Machine-learning estimates, not calculations

At the estimated HSE06 hybrid DFT level, a pair made of Mg substituting for Al and interstitial N in AlN (remark: shallow levels aren't counted) shows an E(+1/0) - E_VBM of 1.11 eV.

At the estimated HSE06 hybrid DFT level, a pair made of B substituting for Hf and Nb substituting for Hf in monoclinic HfO2 (remark: shallow levels aren't counted) shows an E(0/−1) - E_VBM of 4.13 eV.

At the surrogate HSE06 hybrid DFT level, a pair made of Ca substituting for Ga and La substituting for Ga in GaN (remark: shallow levels aren't counted) shows an E(0/−1) - E_VBM of 0.74 eV.

At the estimated HSE06 hybrid DFT level, a pair made of Cl in an interstitial position and N in an interstitial position in 4H-SiC (remark: shallow levels aren't counted) shows an E(0/−2) - E_VBM of 3.13 eV.

At the ML-estimated HSE06 hybrid DFT level, a pair made of C substituting for As and Ta substituting for Ga in GaAs (remark: shallow levels aren't counted) shows an E(0/−1) - E_VBM of 1.24 eV.

According to ML-predicted HSE06 hybrid DFT, a pair made of Li substituting for Sn and a vacancy on the Sn sublattice in rutile SnO2 (P42/mnm) (remark: shallow levels aren't counted) has an E(0/−1) - E_VBM of 1 eV.

According to ML-HSE06 hybrid DFT, Al on Mg's site next to interstitial Li in MgO (Fm-3m) (remark: shallow levels aren't counted) has an E(+2/0) - E_VBM of 6.33 eV.

At the ML-HSE06 hybrid DFT level, Al on Zr's site next to interstitial Co in monoclinic ZrO2 (P21/c) (remark: shallow levels aren't counted) shows an E(−1/−2) - E_VBM of 5.07 eV.

At the estimated HSE06 hybrid DFT level, Al on La's site next to As on La's site in hexagonal La2O3 (P-3m1) (remark: shallow levels aren't counted) shows an E(−2/−4) - E_VBM of 4.44 eV.

According to ML-predicted HSE06 hybrid DFT, a pair made of substitutional Te and vanadium in an interstitial position in Ge (remark: shallow levels aren't counted) has an E(+3/+2) - E_VBM of 0.09 eV.

According to ML-HSE06 hybrid DFT, a pair made of Mg substituting for Ge and Si substituting for O in alpha-quartz GeO2 (P3121) (remark: shallow levels aren't counted) has an E(+3/+2) - E_VBM of 1.76 eV.

At the surrogate HSE06 hybrid DFT level, a pair made of Br substituting for N and Y substituting for Si in beta-Si3N4 (P63/m) (remark: shallow levels aren't counted) shows an E(−1/−3) - E_VBM of 5.66 eV.

According to ML-predicted HSE06 hybrid DFT, P on C's site next to interstitial Fe in C (Fd-3m) (remark: shallow levels aren't counted) has an E(+2/+1) - E_VBM of 2.24 eV.

According to ML-predicted HSE06 hybrid DFT, F on O's site next to S on O's site in bixbyite In2O3 (Ia-3) (remark: shallow levels aren't counted) has an E(+7/+5) - E_VBM of 0.46 eV.

At the estimated HSE06 hybrid DFT level, a pair made of F substituting for N and Ti substituting for B in c-BN (remark: shallow levels aren't counted) shows an E(−1/−2) - E_VBM of 5.27 eV.

At the ML-estimated HSE06 hybrid DFT level, a pair made of Fe substituting for Al and F in an interstitial position in AlAs (remark: shallow levels aren't counted) shows an E(0/−1) - E_VBM of 0.64 eV.

According to surrogate HSE06 hybrid DFT, a pair made of Lu substituting for Al and Si substituting for Al in corundum (Al2O3) (remark: shallow levels aren't counted) has an E(+1/−1) - E_VBM of 6.63 eV.

At the ML-estimated HSE06 hybrid DFT level, a pair made of Be substituting for W and Co in an interstitial position in 2H-WSe2 (remark: shallow levels aren't counted) shows an E(−2/−3) - E_VBM of 1.31 eV.

At the ML-estimated HSE06 hybrid DFT level, a pair made of a vacancy on the Si sublattice and Li in an interstitial position in sinoite (Si2N2O) (remark: shallow levels aren't counted) shows an E(−2/−3) - E_VBM of 3.63 eV.

At the ML-HSE06 hybrid DFT level, a pair made of Ta substituting for Hf and Ti substituting for Hf in ordered Hf0.5Zr0.5O2 (Pc) (atomically ordered alloy) (remark: shallow levels aren't counted) shows an E(−1/−2) - E_VBM of 5.12 eV.

At the ML-estimated HSE06 hybrid DFT level, Si on Y's site next to W on Y's site in cubic Y2O3 (Ia-3) (remark: shallow levels aren't counted) shows an E(+3/+2) - E_VBM of 2.91 eV.

According to surrogate HSE06 hybrid DFT, a pair made of Ag substituting for Ga and N substituting for O in β-Ga2O3 (remark: shallow levels aren't counted) has an E(+4/+3) - E_VBM of 0.43 eV.

At the ML-HSE06 hybrid DFT level, a pair made of Cd substituting for Si and N substituting for Ge in zinc-blende Si0.5Ge0.5 (atomically ordered alloy) (remark: shallow levels aren't counted) shows an E(0/−1) - E_VBM of 0.22 eV.

According to ML-HSE06 hybrid DFT, a pair made of P substituting for Si and Li in an interstitial position in quartz (SiO2) (P3221) (remark: shallow levels aren't counted) has an E(+2/0) - E_VBM of 4.31 eV.

At the ML-HSE06 hybrid DFT level, Be on Ga's site next to O on P's site in zinc-blende GaP (F-43m) (remark: shallow levels aren't counted) shows an E(0/−2) - E_VBM of 1.87 eV.

At the surrogate HSE06 hybrid DFT level, a pair made of F substituting for As and O in an interstitial position in cubic BAs (remark: shallow levels aren't counted) shows an E(−1/−2) - E_VBM of 1.74 eV.

At the ML-predicted HSE06 hybrid DFT level, a pair made of Li substituting for In and Mg substituting for In in InP (remark: shallow levels aren't counted) shows an E(−1/−2) - E_VBM of 0.46 eV.

At the ML-estimated HSE06 hybrid DFT level, Ta on Ca's site next to interstitial Co in CaF2 (Fm-3m) (remark: shallow levels aren't counted) shows an E(−1/−2) - E_VBM of 8.62 eV.

According to surrogate HSE06 hybrid DFT, a pair made of Mg substituting for Zn and Mn substituting for Zn in ZnO (remark: shallow levels aren't counted) has an E(+2/+1) - E_VBM of 0.19 eV.

According to surrogate HSE06 hybrid DFT, Se on O's site next to interstitial N in HfSiO4 (I41/amd) (remark: shallow levels aren't counted) has an E(−2/−3) - E_VBM of 7.17 eV.

According to ML-HSE06 hybrid DFT, a pair made of B substituting for Mo and Co in an interstitial position in 2H-MoS2 (remark: shallow levels aren't counted) has an E(−1/−2) - E_VBM of 0.74 eV.

According to estimated HSE06 hybrid DFT, a pair made of Zr substituting for Sc and Cr in an interstitial position in cubic Sc2O3 (remark: shallow levels aren't counted) has an E(0/−1) - E_VBM of 4.97 eV.